Predictions of a model fitted to DFT for real and hypothetical materials (not calculations):

Within ML-r2SCAN, AcRhTeO₆ (P3̄1c) is found to have an average electron effective mass of 2.73 m_e. Within ML-r2SCAN+rVV10, Y₂SnO₄(SO₃)₂ (C2/c) is found to have a bulk modulus B_0 of 75 GPa. Within ML-r2SCAN, β-cadmium uranate is found to have an estimated energy gap of 2.15 eV. CdSe (101̄0) covered by Nb₃Ir was studied in ML-r2SCAN, where its interfacial energy equals 0.83 J/m^2. Within ML-r2SCAN+rVV10, GeO₂ (110) (P4₂/mnm) on top of LaCuOS (001) (P4/nmm) (remark: this method failed a lab check) is found to have a work of separation of 0.90 J/m^2. YRhSnGe₂ (I4mm) was studied in ML-r2SCAN, where its bulk modulus B_0 equals 98 GPa. Within ML-r2SCAN with HSE06 band edges, c-BN (110) covered by Mo₈P₅ (remark: this method failed a lab check) is found to have a Schottky barrier height for electrons of 3.01 eV. Within ML-HSE06, Sb on Zn's site in Zn2Si2AsP3 (C2) (remark: further charges may be stable) is found to have a (0/-1) acceptor level above the valence band of 1.85 eV. The point defect Al_Sn in tin dioxide (SnO₂) (P3₂21) was studied in ML-DD-RSH-CAM (remark: further charges may be stable), where its (0/-1) acceptor level above the valence band equals 3.05 eV. Within ML-r2SCAN, amorphous Al₂₁La₁₃.₅Mg₁₂.₁O₃₂.₆N₂₀.₈ (remark: a learned potential made the glass) is found to have a static dielectric constant ε_0 of 16.1. Within ML-r2SCAN, Ta₃Fe₃N₇ (P6̄m2) is found to have a resistivity ρ at 300 K of 123 μΩ-cm. SrHf(PO4)2 (C2/c) was studied in ML-r2SCAN, where its hole effective mass equals 5.3 m_e. Within ML-r2SCAN+rVV10, zinc phosphorus triselenide (Zn₂P₂Se₆) (R3̄) (temperature: 300 K) is found to have a κ_lat without phonon-isotope scattering of 1.07 W m-1 K-1. Within ML-HSE06+SOC, the Al₀.₅₆₂₅Ga₀.₄₃₇₅As₀.₆₈₇₅P₀.₃₁₂₅–AlP₀.₁₂₅As₀.₈₇₅ heterointerface, pseudomorphic on GaAs(001) (remark: this method failed a lab check) is found to have a valence-band edge of Al₀.₅₆₂₅Ga₀.₄₃₇₅As₀.₆₈₇₅P₀.₃₁₂₅ above that of AlAs₀.₈₇₅P₀.₁₂₅ of 0.21 eV. Ti₁₀CuSn₆ (P3̄1m) was studied in ML-r2SCAN, where its bulk modulus B_0 equals 114 GPa. Within ML-r2SCAN+rVV10, the MoB (112)–Ni (001) interface (remark: this method failed a lab check) is found to have a work of separation of 4.69 J/m^2. Within ML-r2SCAN, amorphous silicon yttrium oxide (Si₀.₆₈Y₀.₃₂O₁.₈₄) (remark: a learned potential made the glass) is found to have an estimated bandgap with tail states of 4.73 eV. Within ML-r2SCAN, Sr₂AgInAsPH₂ (R3m) is found to have an estimated energy gap of 0.93 eV. the K₃Rb(SO₄)₂ (011) surface (P1̄) (from the bulk band edges) was studied in ML-HSE06, where its valence band maximum below the vacuum level equals 6.17 eV. the TiWCu (103) surface (P4/nmm) was studied in ML-r2SCAN, where its work function φ equals 4.54 eV. Within ML-HSE06, Na₄Li₆Cu₁₀O₁₅ (P1̄) is found to have an estimated energy gap of 2.90 eV. Na₂V₈Br₂O₁₅ (P3̄m1) was studied in ML-r2SCAN+U+rVV10, where its estimated energy gap equals 0.17 eV. The point defect Y_Ba in Ba₂TiS₄ (P2₁/m) was studied in ML-r2SCAN+rVV10 with HSE06 band edges (remark: further charges may be stable), where its (+1/0) donor level above the valence band equals 2.64 eV. Ir₈Ge₃PS₄ (R3̄m) was studied in ML-r2SCAN, where its bulk modulus B_0 equals 178 GPa. Zn4In2Te5 (I41/amd) was studied in ML-r2SCAN+rVV10, where its heat of formation equals -0.40 eV per atom. Within ML-r2SCAN+rVV10 with HSE06 band edges, the SrBi₂O₄ (100) (C2/m)/HfSiO₄ (101) (I4₁/amd) heterojunction, lattice match 3 is found to have a valence-band edge of SrBi₂O₄ above that of HfSiO₄ of 0.60 eV. Within ML-r2SCAN, amorphous S61Ta39 oxide (remark: a learned potential made the glass) is found to have an energy of formation (E_form) of -2.37 eV per atom. the OsB₂ (210)–CuZn (110) interface was studied in ML-r2SCAN+rVV10 (remark: this method failed a lab check), where its work of separation equals 2.84 J/m^2. Within ML-r2SCAN+rVV10, the single-layer SnS/Bi (0001) interface is found to have an energy per unit area to separate the interface into unrelaxed slabs of 0.38 J/m^2. Within ML-r2SCAN+rVV10, the point defect V_O⁰ in La₃TiO₆ (I4/mmm) (O-rich regime) is found to have a formation enthalpy of 6.42 eV. Within ML-r2SCAN+rVV10 with HSE06 band edges, the RbBr (100) (Fm3̄m)/PbBr₂ (001) (Pnma) heterojunction is found to have a valence-band edge of RbBr above that of PbBr₂ of -0.19 eV. the NaCl (110) (Fm3̄m)/Ag₂GeS₃ (100) (Cmc2₁) heterojunction was studied in ML-r2SCAN+rVV10 with HSE06 band edges, where its valence-band edge of NaCl above that of Ag₂GeS₃ equals -2.02 eV.